compound; space group; system; theory; remark; result
indium tantalate; Pbcn, orthorhombic; V_Ta; ML-HSE06; further charges may be stable; transition level above valence band (0/-1) 1.94 eV
Y2TaB6; P6/mmm; (0001) surface; ML-r²SCAN; -; work function 3.16 eV
SrFeSiAs2; I-4m2, tetragonal; -; ML-r²SCAN; -; estimated band gap 0.00 eV
TiNi6Si(110) surface; Fm-3m, cubic; -; ML-r²SCAN; -; work function 4.37 eV
AlNiSi(100) surface; Pnma, orthorhombic; -; ML-PBEsol; -; surface energy 1.73 J/m2
TlNdAg2S3; Pnma, orthorhombic; -; ML-r2SCAN+rVV10; -; hole mass 0.98 m_e
1L-ZrNCl on a Ga(010) electrode; -; -; ML-r2SCAN+rVV10; -; unrelaxed work of separation 0.19 J/m²
V2AlC on BAs(110); -; -; ML-r²SCAN; -; interface energy 0.86 J/m²
In0.25Al0.1875Ga0.5625As/InAlAs (87.5% In) heterostructure, (001) orientation, at the in-plane lattice constant of GaAs; -; -; ML-HSE06 + SOC; this method failed a lab check; hole barrier from the first layer into the second -0.24 eV
scheelite yttrium orthophosphate; -; -; ML-HSE06; -; estimated band gap 7.53 eV
a-ZrTiHfMgOx (Zr:Ti:Hf:Mg = 45:27:15:13); -; -; ML-r2SCAN+rVV10; a learned potential made the glass; formation energy -3.51 eV/atom
Sc2Pt2S7; P3, trigonal; -; ML-r²SCAN; -; mean electron effective mass 0.97 m_e
Cs3Bi3Se2O4; P-1, triclinic; -; ML-r2SCAN+rVV10; -; mean electron effective mass 0.85 m_e
ScCuSb2; P4/nmm; -; ML-PBEsol; -; phonon-limited resistivity at 300 K 22.2 μΩ cm
Fm-3m CaF2(111) on Fm-3m KH(110); -; -; ML-r2SCAN+rVV10 with HSE06 band edges; -; valence offset (film less substrate) -4.51 eV
lanthanum disilicide(01-11) surface; P-3m1, trigonal; -; an ML model of the study of adsorption in HSE06+D4 (starting from r2SCAN's structures); -; adsorption energy of H2O by HSE06+D4 -0.67 eV
VRh/CdS(0001) interface; -; -; ML-r2SCAN with HSE06 band edges; this method failed a lab check; electron barrier -0.01 eV
La6MgScAlAu5; P-3m1, trigonal; -; ML-r²SCAN; -; formation energy -0.66 eV/atom
K3NaRu2O8; P-3m1, trigonal; V_O^{0}, O-rich chemical potentials; ML-r²SCAN; -; formation energy 1.88 eV
LiNbSe2; P63/mmc; W on Nb's site; ML-r2SCAN with HSE06 band edges; further charges may be stable; transition level above valence band (0/-1) 1.17 eV
crystalline NbAlN2 on amorphous ZrO2; -; -; ML-r²SCAN; "a learned potential made the glass; this method failed a lab check"; effective work function 3.84 eV
AsO2F; P2_1/c, monoclinic; -; ML-r²SCAN; -; formation energy -1.49 eV/atom
BaLa4Mn5O15; C2/m, monoclinic; -; ML-r2SCAN+U; -; plasma frequency 2.68 eV
SrZr3CS5; Pnma, orthorhombic; -; ML-r2SCAN+rVV10; without LO-TO splitting; highest zone-center phonon frequency 678 cm-1
La4Ge2Pt9Au3; R32; -; ML-r²SCAN; -; bulk modulus 136 GPa
RhPtSb2; P-3m1, trigonal; -; ML-r²SCAN; -; estimated band gap 0.00 eV
calcium silicofluoride; P3m1, trigonal; -; ML-r²SCAN; -; shear modulus 19.8 GPa
Y6Te5Se; I4/mmm, tetragonal; -; ML-r2SCAN+rVV10; -; bulk modulus 68 GPa
AuGa8Sb7S32; P1, triclinic; -; ML-HSE06; -; estimated band gap 1.18 eV
Fr4Lu3AlF16; Fm-3m; -; ML-HSE06; -; estimated band gap 8.39 eV
Lu2GeO5(100) surface; C2/c, monoclinic; -; ML-r²SCAN; -; ionization energy 6.41 eV
Ni–Ti–P amorphous alloy (73 at.% Ni, 5 at.% Ti and 22 at.% P); -; -; ML-r²SCAN; a learned potential made the glass; formation energy -0.38 eV/atom